Estimated by a model fitted to DFT

Formula & Space group & System & Method & Result \\
\hline
monoclinic ZrO2 & P21/c & Cl on the O sublattice immediately neighbouring one Lu atom in place of a host Zr atom & ML-predicted HSE06 & pair binding energy at total charge +4 0.79 eV \\
germanium & - & O in place of one Ge atom next to a Te atom occupying a Ge site & ML-predicted HSE06 & binding energy for O_Ge(-2) + Te_Ge(+2) → O_Ge–Te_Ge(0) 2.25 eV \\
θ-Al2O3 & - & single Co interstitial directly beside C at a site normally held by O & surrogate HSE06 & binding energy (positive if they attract) (C_O(-1) + Co_i(+1) → C_O–Co_i(0)) 1.73 eV \\
rutile SnO2 & P42/mnm & Ta-on-Sn substitution adjacent to Si substituting for Sn & ML-HSE06 & binding energy of the pair in charge state +2 -0.07 eV \\